ScFeGe3 (I4mm) / ML-r2SCAN meta-GGA / direction-averaged coefficient of linear thermal expansion (CLTE) at 300 K: 13.3 10⁻⁶/K
Pt in Ti at 600 K / ML-r2SCAN meta-GGA / grain boundary segregation free energy: -0.42 eV
orthorhombic Ti3N2 (010) surface (No. 71) / ML-RPBE / RPBE-calculated hydrogen adsorption energy ΔE_H*: -0.63 eV
non-crystalline (TiO2)0.758(Ta2O5)0.161(Al2O3)0.081 / ML-r2SCAN+rVV10 (remark: a learned potential made the glass) / ρ: 5.11 g/cc
AlGaAs (68.75% Al)/In0.125Al0.5Ga0.375As heterojunction (substrate: GaAs(001)) / ML-HSE06 with spin–orbit coupling (remark: this method failed a lab check) / CBO (In0.125Al0.5Ga0.375As relative to Al0.6875Ga0.3125As): 0.04 eV
Rh(110) [Fm-3m]/SrAl4O7(110) [C2/c], lattice match 2 / ML-r2SCAN+rVV10 with HSE06 band edges (remark: this method failed a lab check) / electron injection barrier: 2.38 eV
Ca7TaAsO11 (Cmcm), N on O's site / ML-r2SCAN with HSE06 band edges (remark: further charges may be stable) / charge-state transition level (0/1-) referenced to the VBM: 1.10 eV
rhombohedral Y14TaAuO25 (No. 166) / ML-r2SCAN meta-GGA / shear modulus μ: 64 GPa
monoclinic Ba4MoN4Br2 (001) surface (No. 11), from the bulk band edges / ML-r2SCAN+rVV10 / ionization potential: 3.24 eV
CsNa2CuBr4 (Cmcm) / ML-r2SCAN+rVV10 / hole effective mass: 4.7 m_0
a-SiO2/a-HfO2 heterostructure with a ternary oxide interlayer of 50 cation% In and 50 cation% Ce / ML-r2SCAN meta-GGA (remark: a learned potential made the glass; this method failed a lab check; the HfO2 is largely crystalline) / threshold voltage shift: -0.342 V
HfGe2 on Si(111) / ML-r2SCAN with HSE06 band edges (remark: this method failed a lab check) / electron injection barrier: 0.43 eV